Surrogate-model predictions

Calculations on a cubic Cu (111)/cubic CsF (110) stack with surrogate r2SCAN+rVV10 (remark: this method failed a lab check: work of separation) yield an ideal work of separation (W_sep) of 0.43 J m⁻².

With surrogate r2SCAN+rVV10, we obtain for a tetragonal TaNi2 (110)/tetragonal MnPt (110) stack an ideal work of separation (W_sep) of 4.18 J m⁻².

Calculations on a cubic V3Sb (110)/hexagonal ZnO (10-10) stack with surrogate r2SCAN+rVV10 (remark: this method failed a lab check: work of separation) yield an ideal work of separation (W_sep) of 3.39 J m⁻².

With surrogate r2SCAN+rVV10, we obtain for a cubic Pt (100)/cubic TiCoSb (100) stack (remark: this method failed a lab check: work of separation) an ideal work of separation (W_sep) of 4.05 J m⁻².